According to ML-r2SCAN, tetragonal La2PbS4 in I-42d, No. 122 has a shear modulus of 31.1 GPa.